Estimated by a model fitted to DFT

Formula & Space group & Case & Method & Remark & Result \\
\hline
4H-SiC & - & boron-yttrium pair (B(C)–Y(C)) & ML-estimated hybrid DFT (HSE06) & - & E_b (B(C) (q = -1) + Y(C) (q = 0) ⇌ (B(C)–Y(C)) (q = -1), positive if bound) 0.56 eV \\
cubic Sc2O3 & Ia-3, cubic & phosphorus-hydrogen pair (P(O)–H(i)) & ML-estimated hybrid DFT (HSE06) & shallow levels aren't counted & charge-state transition level (0/-2) referenced to the VBM 4.55 eV \\
GaSb & - & titanium-nitrogen pair (Ti(Ga)–N(i)) & ML-predicted hybrid DFT (HSE06) & - & E_b (neutral pair from neutral constituents, positive if bound) 1.47 eV \\
ZnTe & - & gallium-tin pair (Ga(Zn)–Sn(Zn)) & ML-estimated hybrid DFT (HSE06) & - & E_b (Ga(Zn) (q = +1) + Sn(Zn) (q = 0) ⇌ (Ga(Zn)–Sn(Zn)) (q = +1), positive if bound) 0.2 eV \\
θ-Al2O3 & C2/m & Ti on Al's site next to Zr on Al's site & surrogate hybrid DFT (HSE06) & - & E_b (Fermi energy at mid-gap, positive if bound) -0.21 eV \\
Ge & - & tellurium-nickel pair (Te(Ge)–Ni(i)) & ML-estimated hybrid DFT (HSE06) & shallow levels aren't counted & charge-state transition level (+2/+1) under the CBM 0.07 eV \\
CuAu-I ordered GaInAs2 & P-4m2, tetragonal & silicon-chromium pair (Si(As)–Cr(i)), compositionally ordered alloy & estimated hybrid DFT (HSE06) & - & E_b (Si(As) (q = -1) + Cr(i) (q = +1) ⇌ (Si(As)–Cr(i)) (q = 0), positive if bound) 0.56 eV \\
GeO2 & P42/mnm & S migration by the interstitial mechanism, rutile, charge +4 & ML-estimated DFT (r2SCAN) & - & migration barrier 2.33 eV \\
C & Fd-3m & Ca on C's site next to interstitial Ni & ML-estimated hybrid DFT (HSE06) & - & E_b (Ca(C) (q = -1) + Ni(i) (q = 0) ⇌ (Ca(C)–Ni(i)) (q = -1), positive if bound) 3.61 eV \\
zinc-blende SiGe & - & boron-phosphorus pair (B(Si)–P(Si)), compositionally ordered alloy & ML-hybrid DFT (HSE06) & - & E_b (B(Si) (q = -1) + P(Si) (q = +1) ⇌ (B(Si)–P(Si)) (q = 0), positive if bound) 0.28 eV \\
AlN & P63mc & Lu migration by the vacancy mechanism, wurtzite, on Al's site, paired with a vacancy of Al, charge -3 & ML-estimated DFT (r2SCAN) & - & migration barrier 2.85 eV \\
ZrHfO4 & Pc, monoclinic & tungsten-iron pair (W(Hf)–Fe(i)), compositionally ordered alloy & estimated hybrid DFT (HSE06) & - & E_b (Fermi energy at mid-gap, positive if bound) 0.02 eV \\
ZnGaInO4 & P2/m, monoclinic & germanium-tantalum pair (Ge(Zn)–Ta(In)), compositionally ordered alloy & ML-estimated hybrid DFT (HSE06) & shallow levels aren't counted & charge-state transition level (+4/+2) referenced to the VBM 2.91 eV \\
zinc-blende GaAs & F-43m & Ge on Ga's site next to interstitial N & ML-predicted hybrid DFT (HSE06) & - & E_b (Fermi energy at the valence band edge, positive if bound) -0.12 eV \\
α-quartz SiO2 & P3221 & Ga on O's site next to Zr on Si's site & ML-hybrid DFT (HSE06) & - & E_b (neutral pair from neutral constituents, positive if bound) 0.75 eV \\
HfO2 & Pca21 & F on O's site next to La on Hf's site & ML-predicted hybrid DFT (HSE06) & - & E_b (F(O) (q = +1) + La(Hf) (q = 0) ⇌ (F(O)–La(Hf)) (q = +1), positive if bound) 0.25 eV \\